Surrogate-model predictions

Calculations on the Al(B)–Sc(B) pair in zinc-blende boron arsenide with ML-predicted HSE06 hybrid DFT yield a binding energy (positive if they attract) (Al_B(0) + Sc_B(0) → Al_B–Sc_B(0)) of -0.08 eV.

With estimated HSE06 hybrid DFT, we obtain for As on Hf's site next to Ga on Zr's site in HfZrO4 (Pc) (an ordered alloy) a binding energy (positive if they attract) (Fermi level at the conduction band's bottom) of -0.46 eV.

With ML-predicted HSE06 hybrid DFT, we obtain for the As(Hf)–La(Hf) pair in polar orthorhombic hafnia (Pca21, No. 29) a binding energy (positive if they attract) (As_Hf(+1) + La_Hf(0) → As_Hf–La_Hf(+1)) of 0.62 eV.

Calculations on the Fe(Ga)–Sb(Ga) pair in wurtzite gallium(III) nitride with estimated HSE06 hybrid DFT yield a binding energy (positive if they attract) (between neutral defects) of 1.45 eV.

Calculations on the Ag(Ga)–S(As) pair in zinc-blende gallium(III) arsenide (F-43m, No. 216) with surrogate HSE06 hybrid DFT yield a binding energy (positive if they attract) (Fermi level at the conduction band's bottom) of 1.04 eV.

Calculations on the Na(Be)–S(O) pair in wurtzite beryllia with ML-estimated HSE06 hybrid DFT yield a binding energy (positive if they attract) (Na_Be(-1) + S_O(+1) → Na_Be–S_O(0)) of 1.78 eV.

With surrogate HSE06 hybrid DFT, we obtain for the Cd(Zr)–Ga(Si) pair in zircon (ZrSiO4) a binding energy (positive if they attract) (Cd_Zr(-2) + Ga_Si(-1) → Cd_Zr–Ga_Si(-3)) of -0.67 eV.

With ML-predicted HSE06 hybrid DFT, we obtain for the Fe(Al)–N(i) pair in wurtzite aluminum nitride (P63mc, No. 186) a binding energy (positive if they attract) (Fe_Al(0) + N_i(0) → Fe_Al–N_i(0)) of 1.14 eV.